Hf3GeAu3Si2 in P-62m was studied in ML-DFT-r2SCAN, where its interband ε2 at 1 eV equals 26.4.

Within ML-DFT-r2SCAN, the Nb-Mo-Pt compound Nb6Mo5Pt in Immm is found to have a fraction of daylight transmitted by a 10-nm-thick film of 14.4 %.

the Zr-Ni-Al compound Zr2NiAl5 in Pbam was studied in ML-DFT-r2SCAN, where its fraction of daylight transmitted by a 10-nm-thick film equals 23.2 %.

NpH2Br in P-4 was studied in ML-r²SCAN+rVV10 shifted to the HSE06 gap, where its ordinary index no at 589 nm (E ⊥ c) equals 2.37.

Within ML-DFT-r2SCAN, potassium zinc silver fluoride (KZn2Ag3F9) in Cmce is found to have a largest phonon DOS gap of 11 cm⁻¹.

V (110)/Sr-terminated SrZrO3 (101) (orthorhombic perovskite structure) was studied in ML-r²SCAN+rVV10 (remark: this method failed a lab check), where its contact angle equals 119 degrees.

Within ML-r²SCAN+rVV10 shifted to the HSE06 gap, PrK2SbTe3S in Fdd2 (remark: 4f levels left out) is found to have a predicted energy difference ΔE (absorption onset minus band gap) of 0.165 eV.

Within ML-DFT-r2SCAN, scandium cobalt germanide (Sc6Co2Ge) in P-62m is found to have a square root of the mean-square Fermi velocity of 1.89 ×10⁵ m/s.

the Nb-Rh-In-Bi compound Nb2Rh2InBi in I-42d was studied in ML-DFT-r2SCAN, where its characteristic Debye temperature Θ equals 300 K.

Within ML-DFT-r2SCAN, Nb6WAl in Amm2 is found to have a ħω_p (max) of 4.83 eV.

Mg5Ta6W2O19 in Pm was studied in ML-DFT-r2SCAN, where its single-crystal elastic constant C11 equals 320 GPa.

Within ML-r²SCAN and r²SCAN+rVV10, Ag2MgSnSe4 in I-4 is found to have an electronic polarizability volume of 34.7 Å³ per formula unit.